A fitted model's guesses for known or invented materials (not first-principles results).

[ML-r2SCAN+rVV10] SrLi2ThTeS6 [Pnma] (remark: without LO-TO splitting): maximum zone-center phonon frequency (no LO-TO splitting) = 427 cm⁻¹
[ML-r2SCAN+rVV10] Ba3AlN [P63/mmc], neutral Al vacancy, Al-rich: defect formation enthalpy ΔHf = 0.87 eV
[ML-QSGW] Pb3GeSe4 [Pm-3m, No. 221]: estimated band-gap energy = 0.30 eV
[ML-r2SCAN] YSc4In15 [P4/mmm, No. 123], (0 0 1) face: electron work function = 3.99 eV
[ML-r2SCAN+rVV10] Pt(001) in contact with Li3PO4(110) (remark: this method failed a lab check): ideal work of separation = 0.68 J/m²
[ML-r2SCAN] a-Ga26Al14.1Y4O35.8N20.1 (remark: a learned potential made the glass): static relative permittivity = 12.2
[ML-HSE06] Sr3In2P4 [Pnnm, No. 58], In self-interstitial (In_i) (remark: further charges may be stable): ε(+/0) − Ev = 1.32 eV
[ML-r2SCAN on a learned potential's paths] FeNiCuGe2 [P3m1, No. 156], Vac_Cu migration, path: the easiest: migration barrier = 0.77 eV
[ML-r2SCAN] Ca4PdAu3 [I4/mmm], (105) surface: surface energy γ = 0.75 J/m²
[ML-PBEsol] Ag5OF4 [I4/m, No. 87]: estimated band-gap energy = 0.00 eV
[ML-r2SCAN+rVV10 on a learned potential's paths] BaDyCuTe3 [Cmcm, No. 63], Vac_Cu migration, ion charge: 1, path: the easiest: migration barrier = 1.44 eV
[ML-GW (G0W0@r2SCAN)] Rb2Mg2Zn6SeO8 [P4/nmm]: estimated band-gap energy = 3.42 eV